Estimates from a network trained on simulations for possibly hypothetical materials (not simulated directly).

Calculations on triclinic YNiF₆ (P1̄) with ML-HSE06 yield a predicted energy band gap of 3.1 eV.

With ML-HSE06, we obtain for rhombohedral Ca₂MnAs₂ (R3̄) a predicted energy band gap of 1.7 eV.

With ML-HSE06, we obtain for orthorhombic MgAlSiAs₃ (P222₁) a predicted energy band gap of 1.8 eV.

Calculations on monoclinic RhF₂·2H₂O (C2/m) with ML-HSE06 yield a predicted energy band gap of 2.6 eV.

With ML-HSE06, we obtain for C18H10F2N2O2 (P-1) a predicted energy band gap of 2.9 eV.

Calculations on monoclinic BaHgS₂ (C2/c) with ML-HSE06 yield a predicted energy band gap of 3.2 eV.

With ML-HSE06, we obtain for RbAgGeF6 (F-43m) a predicted energy band gap of 5.0 eV.

With ML-HSE06, we obtain for monoclinic Hf₂SiO₆ (C2/c) a predicted energy band gap of 6.5 eV.

With ML-HSE06, we obtain for monoclinic CsRbTe₃Pb₂ (C2/c) a predicted energy band gap of 1.4 eV.

With ML-HSE06, we obtain for triclinic PaNCl₁₀ (P1̄) a predicted energy band gap of 3.2 eV.

Calculations on orthorhombic Ba₃W₂O₇ (Immm) with ML-HSE06 yield a predicted energy band gap of 0.0 eV.

With ML-DD-r2SCANH with spin-orbit coupling, we obtain for monoclinic Sb₄Se₃O₃ (Cc) a predicted energy band gap of 1.7 eV.

With ML-HSE06, we obtain for hexagonal Pr₂CuZn₂As₃ (P6₃/mmc) (remark: 4f levels left out) a predicted energy band gap of 0.0 eV.

With ML-evGW0, we obtain for orthorhombic BaTa₂S₄ (Pbcm) a predicted energy band gap of 1.2 eV.

With ML-HSE06, we obtain for orthorhombic Mg₄TeO₅ (Pmmn) a predicted energy band gap of 1.3 eV.

Calculations on Fr3Tl14Bi2Ru7Cl51 (I4/mcm) with ML-HSE06 yield a predicted energy band gap of 1.4 eV.